| Crystal | Space group | Case | Functional | Remark | Result |
|---|---|---|---|---|---|
| Ta | Fm-3m | dilute Rh solute | ML-DFT (r2SCAN) | - | enthalpy of solution from the pure element -1.49 eV |
| Al₀.₆₂₅Ga₀.₃₇₅As/In₀.₃₇₅Al₀.₆₂₅As₀.₁₂₅P₀.₈₇₅, coherently strained to (001)-oriented GaAs | - | - | ML-HSE06+SOC | this method failed a lab check | valence band lineup (Al₀.₆₂₅Ga₀.₃₇₅As measured from In₀.₃₇₅Al₀.₆₂₅As₀.₁₂₅P₀.₈₇₅) 0.39 eV |
| KTaO₃/LaScO₃, coherently strained to (001)-oriented SrTiO₃ | - | - | an ML model of a dielectric-dependent hybrid+SOC | this method failed a lab check | conduction band lineup (LaScO₃ measured from KTaO₃) 2.69 eV |
| film of ZrNi on Si(111) | - | - | ML-DFT (r2SCAN) | - | interface energy per unit area -0.52 J/m² |
| Ir(111)/Si₂N₂O(110) | - | - | ML-r²SCAN+rVV10 with HSE06 band edges | - | barrier height ΦBn 4.56 eV |
| melt-quenched amorphous In₇Sb₆₅S₂₈ | - | - | ML-r²SCAN+rVV10 | a learned potential made the glass | mass density (ρ) 5.40 g cm⁻³ |
| hexagonal NaGaGe | P6₃mc | (21-30)-oriented surface | ML-DFT (r2SCAN) | - | surface energy 0.70 J/m² |
| cubic ErTl₃ | Pm-3m | - | ML-DFT (r2SCAN) | without LO-TO splitting | highest Γ-point phonon frequency 112 cm^-1 |
| amorphous Ti41Si40Zr19 oxide | - | - | ML-r²SCAN with HSE06's shift | a learned potential made the glass; this method failed a lab check | estimated Eg (Tauc) 4.43 eV |
| Sr2Li5PtAuO8 | P-1 | - | ML-r²SCAN and HSE06 | - | ε_inf 3.97 |
| orthorhombic CaBe₃NiHg | I2₁2₁2₁ | - | ML-DFT-PBEsol | - | resistivity ρ at 300 K 24.4 micro-ohm cm |
| cubic NbV₂W | Fm-3m | - | ML-DFT (r2SCAN) | - | bulk elastic modulus 208 GPa |
| monoclinic CoRh₃O₆ | Pc | - | ML-r²SCAN+U | - | Drude plasma frequency 1.23 eV |
| tetragonal BaMg₂GaSbP | I-4m2 | - | ML-hybrid DFT (HSE06) | - | estimated energy band gap 0.00 eV |
| tetragonal Ba₂RaZn₆O₉ | I4/mmm | - | ML-r²SCAN+rVV10 | - | elastic shear modulus 47.3 GPa |
| Ni(111) on MgO(001) (rock salt structure) | - | - | ML-r²SCAN+rVV10 with HSE06 band edges | - | barrier height ΦBn 3.54 eV |
| PdBi2 on GaN(0001) | - | - | ML-r²SCAN with HSE06 band edges | this method failed a lab check | barrier height ΦBn 0.71 eV |
| delafossite PtCoO₂(0001) contact on rhombohedral MgCN₂(01-12) | - | - | ML-r²SCAN+rVV10 with HSE06 band edges | this method failed a lab check | barrier height ΦBn 2.34 eV |
| Cs2BeCl4 | Pnma | - | ML-r²SCAN+U+rVV10 | - | ΔEf -2.14 eV atom⁻¹ |
| TiZnTeO₆ in bilayer form | - | - | ML-r²SCAN+rVV10 | this method failed a lab check | energy per unit area required to separate the layers 0.464 J/m² |
| Cu₃Au(111)/TiAl-terminated Ti₃AlN(001) | - | - | ML-r²SCAN+rVV10 | this method failed a lab check | reversible work per unit area to separate the interface into two free surfaces 3.15 J/m² |
| TiO₂(100) [P4₂/mnm]/orthorhombic Sr₂Ta₂O₇(010) junction, coincidence cell 2 | - | - | ML-r²SCAN+rVV10 with HSE06 band edges | - | valence band lineup (TiO₂ measured from Sr₂Ta₂O₇) -0.70 eV |
| tetragonal LaScIr₂ | P4/mmm | - | ML-DFT (r2SCAN) | - | Drude plasma frequency 4.91 eV |
| In₀.₁₂₅Al₀.₆₈₇₅Ga₀.₁₈₇₅N/GaN, coherently strained to (0001)-oriented In₀.₁₂₅Ga₀.₈₇₅N | - | - | ML-HSE06+SOC | this method failed a lab check | conduction band lineup (GaN measured from In₀.₁₂₅Al₀.₆₈₇₅Ga₀.₁₈₇₅N) -0.43 eV |